{"formula": "bilayer ThSe5", "xc": "ML-r2SCAN+rVV10", "remark": "this method failed a lab check", "separation energy per unit area [J m⁻²]": 0.27}
{"formula": "Sr3SiO5(101) (P4/ncc)/MgGeAs2(100) (I-42d)", "xc": "ML-r2SCAN+rVV10", "remark": "this method failed a lab check", "work of separation per unit area [J m⁻²]": 1.3}
{"formula": "IIr8Mn8 (001)", "sg": "C2/m, no. 12", "xc": "an ML model of the study of adsorption in HSE06 (starting from r2SCAN's structures)", "DFT-HSE06 adsorption energy of atomic hydrogen [eV]": -0.4}
{"formula": "B3Cu4Hg2S10Tl", "sg": "P-1, no. 2", "case": "Cu_Hg–Hg_Cu double antisite, charge: 0", "xc": "ML-r2SCAN", "swap energy ΔE_swap for two nearby atoms [eV]": 0.2}
{"formula": "fcc metallic silver", "case": "dilute Cu dopant", "xc": "ML-r2SCAN", "heat of solution ΔH_sol from the pure element [eV]": 0.4}
{"formula": "Hf5In", "sg": "Cmmm, no. 65", "xc": "ML-r2SCAN", "predicted electronic band gap [eV]": 0.0}
{"formula": "EuIO6Zn", "sg": "P312, no. 149", "case": "I(i) migration, ion charge: 2, path: the easiest", "xc": "ML-HSE06 on a learned potential's paths", "migration energy ΔEm [eV]": 1.1}
{"formula": "Ca2Pd15Pt12Zr10", "sg": "C2/m, no. 12", "xc": "ML-r2SCAN", "enthalpy of formation [eV per atom]": -1.0}
{"formula": "TcFe8", "sg": "Fmmm", "xc": "ML-r2SCAN", "plasma frequency ωp [eV]": 4.1}
{"formula": "GaP0.25As0.75/Mg0.1875Zn0.8125Se, coherently strained to (110)-oriented GaAs", "xc": "ML-HSE06 with spin–orbit coupling", "remark": "this method failed a lab check", "conduction-band edge of the second layer above that of the first layer [eV]": 0.0}
{"formula": "Bi3MgS8", "sg": "P63/mcm, no. 193", "xc": "ML-r2SCAN+rVV10", "G-modulus [GPa]": 14}
{"formula": "Sr2Sc7Ce2Zn3C3O2", "sg": "Pmm2", "xc": "ML-r2SCAN", "enthalpy of formation [eV per atom]": -1.0}
{"formula": "TlCl(110) (Pm-3m)/MgO(100) (Fm-3m) heterojunction", "xc": "ML-r2SCAN+rVV10 with HSE06 band edges", "valence-band edge of the film above that of the substrate [eV]": 0.5}
{"formula": "Cu2F13Ni (211)", "sg": "I4/mmm, no. 139", "xc": "ML-RPBE", "COOH adsorption energy (RPBE) [eV]": -0.3}
{"formula": "glassy La2O3-doped TeO2 (20.5 mol% La2O3)", "xc": "ML-r2SCAN+rVV10", "remark": "a learned potential made the glass", "E_form [eV per atom]": -2.0}
{"formula": "Ca6Cd3LaLiO11", "sg": "P-1, no. 2", "xc": "ML-GW (G₀W₀@r2SCAN)", "predicted electronic band gap [eV]": 4.4}
{"formula": "AlK2O6Sb", "sg": "P23, no. 195", "xc": "ML-r2SCAN", "G-modulus [GPa]": 40}
{"formula": "ZrSiS/GeS monolayer", "xc": "ML-r2SCAN+rVV10 with HSE06 band edges", "remark": "this method failed a lab check", "electron injection barrier [eV]": 1.6}
{"formula": "FrRb2Ag3As2", "sg": "R-3m", "xc": "ML-r2SCAN+rVV10", "enthalpy of formation [eV per atom]": -0.4}
{"formula": "YBa4Au8", "sg": "I4/mmm", "case": "(100) surface", "xc": "an ML model of the study of adsorption in HSE06+D4 (starting from r2SCAN+rVV10's structures)", "sulfur adsorption energy E_ads at the HSE06-D4 level [eV]": -2.2}
{"formula": "Ga5RuO4", "sg": "P-42m", "case": "(102) surface", "xc": "ML-r2SCAN", "surface energy σ [J m⁻²]": 0.8}
{"formula": "Ge2O6Sn", "sg": "C2/c, no. 15", "case": "iodine in an interstitial position (I(i))", "xc": "an ML model of the study of a defect (r2SCAN, against HSE06's band edges)", "remark": "further charges may be stable", "defect formation energy at mid-gap under the most favorable growth conditions [eV]": 3.2}
{"formula": "Ir(110)/GeS monolayer", "xc": "ML-r2SCAN+rVV10 with HSE06 band edges", "remark": "this method failed a lab check", "electron injection barrier [eV]": 0.9}
{"formula": "Ag2BeHfS4", "sg": "I-4", "case": "Be on Hf's site", "xc": "ML-DD-RSH-CAM", "remark": "further charges may be stable", "acceptor ionization energy (0/−1) [eV]": 0.9}